Approximate values: calculated results with some random noise added.

Approximate hybrid DFT (HSE06) puts the complex binding energy for E_F at the CBM (energy released on pairing) for Al_{Y}–Al_{Y} in C-type Y₂O₃ at about -0.01 eV.
Evaluating the migration energy (E_m) for three-dimensional transport for interstitial calcium diffusion in ordered zinc-blende SiGe (q=+2) with approximate hybrid DFT (HSE06) gives about 1.6 eV.
For the complex binding energy for neutral pair from neutral constituents (energy released on pairing) for F on O's site next to Na on Zn's site in wurtzite ZnO (P63mc) (remark: a level of Na_Zn may be missing), the approximate hybrid DFT (HSE06) value is 3.42 eV.
Entry for Be_Ge at the GaAs/Ge(110) heterointerface (1.46×10¹⁴ per cm²): approximate DFT (r2SCAN) energy for Ge-site substitution in the second atomic layer of Ge with respect to the main interfacial site = about 0.2 eV.
The predicted charge-state transition level (0/1-) under the CBM for B_{N}–C_{N} in hexagonal BN, using approximate hybrid DFT (HSE06), is about 2.27 eV.
Density functional theory with approximate hybrid DFT (HSE06) puts the charge-state transition level (0/1-) under the CBM for Mg on Hf's site next to Y on Hf's site in monoclinic HfO2 (P21/c) at 4.86 eV.
The approximate DFT (r2SCAN) value of the interface segregation energy with respect to a bulk-like site in In₀.₂₅Ga₀.₇₅As for the Cd-on-Ga or Cd-on-In substitutional defect at the interface of In₀.₂₅Ga₀.₇₅As on (001) GaAs (0.78×10¹⁴ per cm²) is 0.1 eV.
The approximate DFT (r2SCAN) value of the E_m along [0 0 1] for interstitial nitrogen diffusion in rutile SnO₂ (q=+3) is 0.75 eV.
The migration energy (E_m) for three-dimensional transport that approximate DFT (r2SCAN) assigns to interstitial chlorine diffusion in GaAs (q=+1) is about 1.6 eV.
In approximate DFT (r2SCAN), the lowest calculated energy vs. the NN pair (charge +2, separation 3.64 Å) associated with F_{O}–Ti_{Ga} in β-Ga₂O₃ is -0.1 eV.
Method: approximate hybrid DFT (HSE06); property: complex binding energy for O_{N}¹⁺ + V_{B}¹⁻ → (O_{N}–V_{B})⁰ (energy released on pairing); structure: O_{N}–V_{B} in BN (F4̄3m); value: about 2.9 eV.
Modelling the ML WSSe (S side down)/WSi₂ (110) interface with approximate r2SCAN+rVV10, one finds that the work of separation without relaxation is about 1.04 J m⁻².
